Values estimated by a neural network for materials that may not exist (not first-principles results)

ML-r2SCAN meta-GGA run on largely disordered AlBe on amorphous Al2O3 (remark: a learned potential made the glass; this method failed a lab check) finished: effective work function = 3.7 eV
ML-HSE06 hybrid DFT run on stannite Cu2CdSnTe4, tin-site germanium (Ge_Sn) (remark: further charges may be stable) finished: transition level above valence band (0/-1) = 0.8 eV